* Ima2 Ca2Ga2O5(010) on P63mc MgTe(10-10): ML-r2SCAN+rVV10 with HSE06 band edges valence-band offset (film minus the substrate) -1.75 eV
* P-3m1 Nd2O3(01-11) on I41/amd TiO2(101): ML-r2SCAN+rVV10 with HSE06 band edges (remark: 4f levels left out) valence-band offset (film minus the substrate) 0.73 eV
* AlInN2(010) [wurtzite (10-10)]/CuGaSe2(101) interface: ML-r2SCAN+rVV10 with HSE06 band edges valence-band offset (film minus the substrate) -1.07 eV
* P63cm YInO3(10-10) on Pnma PbBr2(001): ML-r2SCAN+rVV10 with HSE06 band edges valence-band offset (film minus the substrate) -0.42 eV
* Fd-3m La2Sn2O7(100) on Pm-3m BaSnO3(100): ML-r2SCAN+rVV10 with HSE06 band edges valence-band offset (film minus the substrate) 0.09 eV
* Si(100)/rhombohedral InSe(0001) interface: ML-r2SCAN+rVV10 with HSE06 band edges valence-band offset (film minus the substrate) 0.11 eV
* AgAlS2(101)/BaZrO3(100) interface: ML-r2SCAN+rVV10 with HSE06 band edges valence-band offset (film minus the substrate) 1.63 eV
* CdCl2(0001)/SrF2(111) interface: ML-r2SCAN+rVV10 with HSE06 band edges valence-band offset (film minus the substrate) 0.50 eV
* CoF2(100)/Sr4As2O(001) interface: ML-r2SCAN+rVV10 with HSE06 band edges valence-band offset (film minus the substrate) -2.52 eV
* BaMg2P2(10-11)/tetragonal BaTiO3(100) interface: ML-r2SCAN+rVV10 with HSE06 band edges valence-band offset (film minus the substrate) 2.74 eV
* HgI2(001)/YCuO2(10-10) interface: ML-r2SCAN+rVV10 with HSE06 band edges valence-band offset (film minus the substrate) -0.54 eV
* tetragonal ZrO2(001)/cubic GeTe(110) interface: ML-r2SCAN+rVV10 with HSE06 band edges valence-band offset (film minus the substrate) -4.44 eV
* Nb2O5(111)/ZnP2(001) interface: ML-r2SCAN+rVV10 with HSE06 band edges valence-band offset (film minus the substrate) -2.81 eV
* LaScO3(100)/YSF(10-10) interface: ML-r2SCAN+rVV10 with HSE06 band edges valence-band offset (film minus the substrate) -1.11 eV
* P63mc CuI(10-10) on Fm-3m PbTe(100), fit 2: ML-r2SCAN+rVV10 with HSE06 band edges valence-band offset (film minus the substrate) -0.06 eV
* TiPtGe(110)/Sr2NI(11-20) interface: ML-r2SCAN+rVV10 with HSE06 band edges valence-band offset (film minus the substrate) 1.42 eV